Estimates for ideal, clean interfaces

* SrRuO₃(010)/WN(10-12) interface: ML-estimated r²SCAN+rVV10 interface separation energy 5.4 J m-2